Machine-learning estimates, not calculations

2H-MoS2 in P63/mmc, Be_Mo-Te_S pair by ML-predicted HSE06 -> pair binding energy (Be_Mo(-1) + Te_S(0) → Be_Mo–Te_S(-1)) 0.86 eV
monoclinic ZrO2 in P21/c, nearest-neighbor pair of a F_i interstitial and a W_Zr substitution by ML-HSE06 -> equilibrium binding energy at the host's own trapped hole's level -0.35 eV
wurtzite GaN, As substituting for Ga paired with Y in place of one Ga atom by estimated HSE06 -> energy released by the reaction As_Ga(+2) + Y_Ga(0) → As_Ga–Y_Ga(+2) 0.19 eV
alpha-quartz SiO2, Cu atom at an interstitial site beside As substituting for Si by surrogate HSE06 (remark: shallow levels aren't counted) -> thermodynamic charge transition level (0/-2) from the valence band 6.82 eV
NiSi in Pnma, Ag substituting Si and migrating via a Si vacancy, orthorhombic by surrogate r2SCAN -> activation energy for migration 1.84 eV
BeO, P_int in charge state +1, wurtzite by ML-HSE06 -> long-range migration barrier 1.67 eV
SrTiO3, Zn_int(0), tetragonal by ML-predicted HSE06 -> hopping barrier for long-range diffusion 1.12 eV
zinc-blende CdTe, I at a Te site paired with In in place of one Cd atom by ML-HSE06 -> pair binding energy at total charge 0 -0.05 eV
4H-SiC, first-neighbour pair formed by one Ga atom in place of a host C atom and an interstitial F atom by ML-HSE06 (remark: shallow levels aren't counted) -> E_C − ε(0/-1) 1.61 eV
monoclinic HfO2, tungsten replacing a hafnium atom beside substitutional hafnium on the oxygen sublattice by ML-estimated HSE06 (remark: shallow levels aren't counted) -> -2/-3 level relative to the VBM 5.45 eV
wurtzite AlN, nearest-neighbour pair of a single Cr interstitial and a vacancy on the Al sublattice by surrogate HSE06 -> Fermi-level-dependent binding energy at mid-gap 4.64 eV
ZB GaAs, Zr_Ga-Co_i complex by estimated HSE06 (remark: shallow levels aren't counted) -> +2/0 level below the conduction band minimum 0.14 eV